Machine-learning estimates, not calculations

Formula; Space group; System; Method; Remark; Result
cubic BAs; F-43m; W atom occupying a B site paired with a Ni_i interstitial; ML-HSE06; shallow levels aren't counted; +1/0 level below the conduction band minimum 0.62 eV
wurtzite ZnO; -; F_O-Zn_i complex; estimated HSE06; shallow levels aren't counted; charge transition level (+3/+1) below the conduction band minimum 0.4 eV
monoclinic HfO2; -; As at a Hf site paired with an extra, interstitial O atom; estimated HSE06; shallow levels aren't counted; charge transition level (+3/+2) below the conduction band minimum 5.02 eV
rutile TiO2; -; Ba at a site normally held by Ti in the first coordination shell of interstitial Cr; surrogate HSE06; shallow levels aren't counted; depth of the +4/+3 level below the CBM 3.15 eV
zinc-blende GaAs; F-43m; arsenic atom occupying a gallium site next to beryllium replacing a gallium atom; ML-HSE06; shallow levels aren't counted; +1/0 transition level relative to the CBM (downward) 0.64 eV
monoclinic Ga2O3; -; P on O's site next to Zn on Ga's site; estimated HSE06; shallow levels aren't counted; CBM-referenced depth of ε(0/-1) 1.18 eV
rutile SnO2; -; Al-on-Sn substitution in the first coordination shell of a single Ge atom replacing Sn; surrogate HSE06; shallow levels aren't counted; CBM-referenced depth of ε(+1/0) 2.39 eV
2H-AlN; -; Fe_Al-Na_i complex; ML-predicted HSE06; shallow levels aren't counted; CBM-referenced depth of ε(+1/0) 3.07 eV
MgO; Fm-3m; nearest-neighbour pair of Mg at an interstitial site and the Cd_Mg substitutional defect; surrogate HSE06; shallow levels aren't counted; distance of the +1/0 level below the conduction band 0.78 eV
α-quartz SiO2; -; Sn on Si's site next to Zn on Si's site; ML-predicted HSE06; shallow levels aren't counted; E_C − ε(+1/0) 7.44 eV